ML-hybrid DFT (HSE06) predicts that RbLaFe(CN)$_{6}$ (space group P-31c, #163) has a high-frequency relative permittivity of 2.79.
ML-r2SCAN+U and HSE06 gives dwornikite (NiSO$_{4}$·H$_{2}$O) a high-frequency relative permittivity of 2.71.
ML-hybrid DFT (HSE06) gives KVTeO6 (space group Ima2) a high-frequency relative permittivity of 3.96.
ML-hybrid DFT (HSE06) gives C$_{18}$H$_{16}$S$_{2}$ (space group C222$_{1}$, #20) a high-frequency relative permittivity of 3.08.